formula & method & remark & work per unit area to separate the interface without relaxation [J/m²] \\
\hline
crystalline IrTa on amorphous HfO2 with 2 O/nm² between them & ML-r2SCAN meta-GGA & a learned potential made the glass & 3.9 \\